Neural-network predictions:

With ML-r2SCAN+rVV10 with HSE06 band edges, we obtain for the Al3Sc (111)/SrF2 (110) interface an n-SBH of 2.89 eV.

Calculations on C14H14N4O4Zn [Cc] with ML-HSE06 yield a predicted E_gap of 4.43 eV.

With ML-r2SCAN, we obtain for amorphous Si-Sc-O-N (cation ratio Si:Sc = 96:4, N/(N+O) = 0.14) (remark: a learned potential made the glass) a formation energy of -2.62 eV atom⁻¹.

With ML-r2SCAN, we obtain for ScMoCN [P6/mmm] a heat of formation of -1.07 eV atom⁻¹.

With ML-r2SCAN, we obtain for amorphous Si-Y-O-N (cation ratio Si:Y = 82:18, N/(N+O) = 0.38) (remark: a learned potential made the glass) a formation energy of -2.28 eV atom⁻¹.

Calculations on the Si (110)/MgIn interface, with segregated H with ML-r2SCAN with HSE06 band edges (remark: this method failed a lab check) yield an n-SBH of 0.59 eV.

Calculations on Al2GaSe3S [P3, #143] with ML-r2SCAN yield a hole effective mass of 1.75 m_e.

With ML-r2SCAN and r2SCAN+rVV10, we obtain for Ca3TiS5 [I4/mcm, #140] a static relative permittivity of 16.6.

With ML-r2SCAN+rVV10, we obtain for SrCaCdAs2 [Cmc2_1, #36] (remark: without LO-TO splitting) a highest Γ-point phonon frequency of 238 1/cm.

Calculations on the In0.0625Al0.125Ga0.8125N/In0.3125Al0.625Ga0.0625N heterojunction, (10−10) orientation, at the in-plane lattice constant of Al0.1875Ga0.8125N with ML-HSE06+SOC (remark: this method failed a lab check) yield a CBM of the second layer relative to the first layer of -0.22 eV.

Calculations on FrAmPo2 [R-3m, #166] with ML-r2SCAN+rVV10 yield a bulk elastic modulus of 22.7 GPa.

Calculations on Tl8SeSBr2Cl2 [Cm, #8] with ML-r2SCAN yield a predicted E_gap of 1.59 eV.

Calculations on Li2InAlGe4 [P21] (temperature: 300) with ML-r2SCAN+rVV10 yield an isotopically pure average lattice thermal conductivity at room temperature (r2SCAN, BTE) of 3.8 W/mK.

Calculations on Sr11Ge3BiAs3 [P2_1/c, #14] with ML-r2SCAN+rVV10 yield a hole effective mass of 2.26 m_e.

With an ML model of a dielectric-dependent hybrid+SOC, we obtain for the β-(AlxGa1−x)2O3 (x = 0.375)/β-Al1.25In0.5Ga0.25O3 heterojunction, (−201) orientation, at the in-plane lattice constant of β-Al0.5In0.5GaO3 (remark: this method failed a lab check) a CBM of the second layer relative to the first layer of 0.19 eV.

With ML-r2SCAN, we obtain for a (001)-oriented BeF2 surface [C2/m, #12] a VBM depth below vacuum of 10.14 eV.

With ML-r2SCAN, we obtain for BaCa7Ni8Ge8 [R-3m, #166] a heat of formation of -0.55 eV atom⁻¹.

With ML-r2SCAN, we obtain for Bi2ZnZrO6 [Imma, #74] an ε_∞ of 5.89.

Calculations on amorphous Sn47Ga30Zn23 oxide with ML-r2SCAN (remark: a learned potential made the glass) yield an ε_s of 13.8.

With ML-r2SCAN+rVV10, we obtain for C15H18O2 [P-1, #2] a hole effective mass of 10.0 m_e.

Calculations on a neutral oxygen vacancy in LiGaTiSiO6 [Cm, #8] (in the oxygen-rich limit) with ML-r2SCAN yield a formation energy E_f of 4.95 eV.

With ML-r2SCAN+rVV10 with HSE06 band edges, we obtain for β′-NbRu (101)/monoclinic As2S3 (010) (remark: this method failed a lab check) an n-SBH of 1.56 eV.

With ML-r2SCAN, we obtain for the CdSe (10-10)/ZrCr2 interface a specific interfacial energy of -0.01 J/m^2.

With ML-HSE06, we obtain for a (010)-oriented BaCa2Ti3O9 surface [P-1, #2] (from the bulk band edges) a VBM depth below vacuum of 6.56 eV.